Estimates, from a fitted model

# ML-estimated direct gap [eV]; ML-estimated coefficient of linear thermal expansion [10⁻⁶/K]
MnS2O6, 5.0, 15
Rb0.06K0.94F, 10.1, 33
Zn3AsN (Pm-3m), 1.0, 14
GeH12N6Se2Cl2, 4.2, 28
SmNdO3, 5.7, 10
Sr3Sn0.46Bi2.54Se8, 1.2, 16
SrGa2S4, 4.2, 13
GaMo2S4, 0.8, 9
K2NiH2C4, 2.6, 26
SrScAgSe3, 2.1, 15
Cd0.85Zn0.15O, 2.1, 14
Ta0.5Hf0.5N0.4O1.6 (P21/c), 3.0, 5.3
W0.98La0.02S2, 1.8, 7.1
GeS0.3Se0.7, 1.3, 14
B0.05Al0.97In1.96Ga1.02P4, 2.3, 5.3
Sc5S7, 2.2, 11